{"compound": "Si₂₁.₈Al₁₄.₆O₅₉.₈N₃.₈ glass", "method": "ML-r²SCAN", "remark": "a learned potential made the glass", "per-atom formation energy [eV/atom]": -2.84}
{"compound": "Si₂₂Sc₁₀Ti₆.₆O₃₉.₉N₂₁.₅ glass", "method": "ML-r²SCAN", "remark": "a learned potential made the glass", "per-atom formation energy [eV/atom]": -2.42}
{"compound": "amorphous Si66Ta34 oxynitride with 16% N", "method": "ML-r²SCAN", "remark": "a learned potential made the glass", "per-atom formation energy [eV/atom]": -2.56}
{"compound": "amorphous Si45Ta44Sc11 oxynitride with 22% N", "method": "ML-r²SCAN", "remark": "a learned potential made the glass", "per-atom formation energy [eV/atom]": -2.52}
{"compound": "Mg₁₅.₂Si₁₄.₃La₉.₃Ti₃.₄O₄₄.₅N₁₃.₃ glass", "method": "ML-r²SCAN", "remark": "a learned potential made the glass", "per-atom formation energy [eV/atom]": -2.69}
{"compound": "amorphous Ge30Bi13Se36Te21", "method": "ML-r2SCAN+D3", "remark": "a learned potential made the glass", "per-atom formation energy [eV/atom]": -0.12}
{"compound": "Te-Ga-S glass (21 at.% Ga and 17 at.% S, balance Te)", "method": "ML-r2SCAN+D3", "remark": "a learned potential made the glass", "per-atom formation energy [eV/atom]": -0.20}
{"compound": "amorphous Ge25Se44Te31", "method": "ML-r2SCAN+D3", "remark": "a learned potential made the glass", "per-atom formation energy [eV/atom]": -0.07}
{"compound": "silicon lanthanum scandium oxide glass (Si₀.₅₄La₀.₂₆Sc₀.₂O₁.₇₇)", "method": "ML-r²SCAN", "remark": "a learned potential made the glass", "per-atom formation energy [eV/atom]": -3.31}
{"compound": "amorphous Al41Si40Y12Sr7 oxide", "method": "ML-r²SCAN", "remark": "a learned potential made the glass", "per-atom formation energy [eV/atom]": -3.15}
{"compound": "Si-Mg-O glass (cation ratio Si:Mg = 92:8)", "method": "ML-r²SCAN", "remark": "a learned potential made the glass", "per-atom formation energy [eV/atom]": -2.91}
{"compound": "As-S-Ga glass (41 at.% S and 5 at.% Ga, balance As)", "method": "ML-r2SCAN+D3", "remark": "a learned potential made the glass", "per-atom formation energy [eV/atom]": -0.07}